Surrogate-model predictions

We ran ML-predicted r2SCAN+rVV10 on P6₃/mmc magnesium(101̄1) on Fm3̄m lithium antimonide (111) (remark: this method failed a lab check: work of separation) and found that its ideal work of separation is 0.6 J m⁻².

When Pm3̄m LaCd(110) on Fm3̄m cobalt disilicide (110) is calculated with ML-predicted r2SCAN+rVV10, the ideal work of separation is 3.22 J m⁻².

When Pm3̄m LiTl(111) on P6₃/mmc tungsten disulfide (0001) is calculated with ML-predicted r2SCAN+rVV10 (remark: this method failed a lab check: work of separation), the ideal work of separation is 0.68 J m⁻².

We ran ML-predicted r2SCAN+rVV10 on Pm-3m Cu3Au(100) on I41md TaP(001) and found that its ideal work of separation is 4.12 J m⁻².